| formula | functional | mass density (ρ) [g/cm³] |
|---|---|---|
| melt-quenched amorphous GeSbTeSe (atomic ratio Ge:Sb:Te:Se = 20:8:60:12) | an ML model of a learned potential | 5.30 |
| amorphous Sb32Si16Ge12S21Ga19 | an ML model of a learned potential | 4.55 |
| melt-quenched amorphous Si–Mg–Al–O (17.6 at.% Si, 13.3 at.% Mg, 8.2 at.% Al and 60.9 at.% O) | an ML model of a learned potential | 2.58 |
| melt-quenched amorphous Si–Al–La–O (22.4 at.% Si, 8.9 at.% Al, 4.3 at.% La and 64.5 at.% O) | an ML model of a learned potential | 2.85 |
| amorphous Ta52Al24Si18Sc6 oxide | an ML model of a learned potential | 5.17 |
| amorphous Ge19Te11Si8Se62 | an ML model of a learned potential | 3.92 |
| melt-quenched amorphous Si–Sc–Ta–Ti–O–N (28.9 at.% Si, 4.1 at.% Sc, 2.2 at.% Ta, 2.2 at.% Ti, 39.4 at.% O and 23.1 at.% N) | an ML model of a learned potential | 3.16 |
| melt-quenched amorphous Si–Mg–La–Y–O (17.4 at.% Si, 10.8 at.% Mg, 8.9 at.% La, 1.5 at.% Y and 61.3 at.% O) | an ML model of a learned potential | 3.79 |
| melt-quenched amorphous La–Si–O (23 at.% La, 14.1 at.% Si and 62.8 at.% O) | an ML model of a learned potential | 5.06 |
| melt-quenched amorphous Si–Sr–O–N (31.9 at.% Si, 4.8 at.% Sr, 52.5 at.% O and 10.8 at.% N) | an ML model of a learned potential | 2.70 |
| melt-quenched amorphous GeSiS (atomic ratio Ge:Si:S = 14:21:65) | an ML model of a learned potential | 1.98 |
| melt-quenched amorphous Si–Y–O (29.9 at.% Si, 4.1 at.% Y and 66 at.% O) | an ML model of a learned potential | 2.49 |
| amorphous As66Al34 oxynitride with 26% N | an ML model of a learned potential | 3.77 |
| melt-quenched amorphous Al–Si–Ta–O (14.8 at.% Al, 11.4 at.% Si, 8.3 at.% Ta and 65.6 at.% O) | an ML model of a learned potential | 3.79 |
| melt-quenched amorphous Ga–Y–O–N (34.6 at.% Ga, 9.2 at.% Y, 37.1 at.% O and 19.1 at.% N) | an ML model of a learned potential | 4.62 |
| melt-quenched amorphous Si–Mg–O–N (27 at.% Si, 12.7 at.% Mg, 47.7 at.% O and 12.7 at.% N) | an ML model of a learned potential | 2.63 |